Estimates from a network trained on simulations for known or invented materials:

Calculations on amorphous Si73Li27 oxide with ML-r2SCAN with HSE06's shift (remark: a learned potential made the glass; this method failed a lab check) yield an estimated optical band gap (Tauc) of 7.0 eV.
With ML-r2SCAN with HSE06's shift, we obtain for amorphous 50.4Ga2O3–49.6SnO2 (mol%) (remark: a learned potential made the glass; this method failed a lab check) an estimated optical band gap (Tauc) of 2.7 eV.
With ML-r2SCAN with HSE06's shift, we obtain for amorphous Ta90Mo10 oxide (remark: a learned potential made the glass; this method failed a lab check) an estimated optical band gap (Tauc) of 4.4 eV.
With ML-r2SCAN with HSE06's shift, we obtain for amorphous La42Ta38Si14Ge6 oxide (remark: a learned potential made the glass; this method failed a lab check) an estimated optical band gap (Tauc) of 5.2 eV.
With ML-r2SCAN with HSE06's shift, we obtain for amorphous 57Li2O–36B2O3–7Ta2O5 (mol%) (remark: a learned potential made the glass; this method failed a lab check) an estimated optical band gap (Tauc) of 5.7 eV.
Calculations on amorphous Si37Se31Hf32 with ML-r2SCAN with HSE06's shift (remark: a learned potential made the glass; this method failed a lab check) yield an estimated optical band gap (Tauc) of 2.1 eV.
With ML-r2SCAN with HSE06's shift, we obtain for amorphous Sb38P4Se32Te26 (remark: a learned potential made the glass; this method failed a lab check) an estimated optical band gap (Tauc) of 1.0 eV.
With ML-r2SCAN with HSE06's shift, we obtain for amorphous Ba0.39Zr0.34Nb0.27O1.357N0.259 (remark: a learned potential made the glass; this method failed a lab check) an estimated optical band gap (Tauc) of 3.9 eV.
With ML-r2SCAN with HSE06's shift, we obtain for amorphous As3Se92S5 (remark: a learned potential made the glass; this method failed a lab check) an estimated optical band gap (Tauc) of 1.5 eV.
With ML-r2SCAN with HSE06's shift, we obtain for amorphous 55.3Al2O3–20.2La2O3–24.6SiO2 (mol%) (remark: a learned potential made the glass; this method failed a lab check) an estimated optical band gap (Tauc) of 6.3 eV.
Calculations on amorphous Au96Y4 oxide with ML-r2SCAN with HSE06's shift (remark: a learned potential made the glass; this method failed a lab check) yield an estimated optical band gap (Tauc) of 3.0 eV.
With ML-r2SCAN with HSE06's shift, we obtain for amorphous Si28Ag13Ge59 (remark: a learned potential made the glass; this method failed a lab check) an estimated optical band gap (Tauc) of 0.5 eV.